Formula & Space group & Case & Theory & Remark & Result \\
\hline
cubic pyrochlore calcium pyrotantalate & - & Cu in an interstitial position (Cu$_\text{i}$) & an ML model of the study of a defect (r2SCAN, against HSE06's band edges, with one trapped carrier's self-interaction removed) & further charges may be stable & E$_{form}$ (mid-gap Fermi level, growth conditions favoring the defect) 2.3 eV \\
STO & I4/mcm & vacant Sr site (Va$_\text{Sr}$), at the defect's most favorable μ limit & ML-r2SCAN with HSE06 band edges & further charges may be stable & formation energy (E$_{F}$ = E$_{g}$/2) 1.2 eV \\
Nd1 O2 Tl1 & R$\bar{3}$m & Nd-on-Tl antisite (Nd$_\text{Tl}$), at the defect's most favorable μ limit & ML-r2SCAN+rVV10 with HSE06 band edges & further charges may be stable & formation energy (E$_{F}$ = E$_{g}$/2) 1.9 eV \\
Ag2 Al1 As1 Se4 & I$\bar{4}$2m & As-on-Al antisite (As$_\text{Al}$), at the defect's most favorable μ limit & ML-r2SCAN with HSE06 band edges & further charges may be stable & formation energy (E$_{F}$ = E$_{g}$/2) 0.4 eV \\
aluminium vanadate & P$\bar{1}$ & Nb substitutional on vanadium (Nb$_\text{V}$), at the defect's most favorable μ limit & ML-r2SCAN with HSE06 band edges & further charges may be stable & formation energy (E$_{F}$ = E$_{g}$/2) 1.3 eV \\
anti-La2O3-type Mg$_{3}$Sb$_{2}$ & - & Li substitutional on Mg (Li$_\text{Mg}$), at the defect's most favorable μ limit & ML-r2SCAN+rVV10 with HSE06 band edges & further charges may be stable & formation energy (E$_{F}$ = E$_{g}$/2) 0.0 eV \\
double perovskite Ba$_{2}$ZnMoO$_{6}$ & - & Li substitutional on Zn (Li$_\text{Zn}$), at the defect's most favorable μ limit & ML-r2SCAN with HSE06 band edges & further charges may be stable & formation energy (E$_{F}$ = E$_{g}$/2) 0.1 eV \\
Ga1 Ir2 Sb1 Zr2 & I$\bar{4}$2d & Fe substitutional on Sb (Fe$_\text{Sb}$), at the defect's most favorable μ limit & ML-r2SCAN with HSE06 band edges & further charges may be stable & formation energy (E$_{F}$ = E$_{g}$/2) 2.0 eV \\
Cd1 Cu2 P1 S3 Se1 & Cm & S-on-Se antisite (S$_\text{Se}$), at the defect's most favorable μ limit & ML-r2SCAN with HSE06 band edges & further charges may be stable & formation energy (E$_{F}$ = E$_{g}$/2) -0.1 eV \\
As1 Ga2 P1 & P$\bar{4}$m2 & P self-interstitial (P$_\text{i}$), at the defect's most favorable μ limit & ML-r2SCAN+rVV10 with HSE06 band edges & further charges may be stable & formation energy (E$_{F}$ = E$_{g}$/2) 3.4 eV \\
Be1 Cd1 Te2 & Pna2$_{1}$ & N substitutional on Te (N$_\text{Te}$) & an ML model of the study of a defect (r2SCAN+rVV10, against HSE06's band edges, with one trapped carrier's self-interaction removed) & further charges may be stable & E$_{form}$ (mid-gap Fermi level, growth conditions favoring the defect) 2.5 eV \\
MgGa2O4 & Imma & F on O's site, in the growth that favours it most & ML-r2SCAN with HSE06 band edges & further charges may be stable & formation energy (E$_{F}$ = E$_{g}$/2) -0.5 eV \\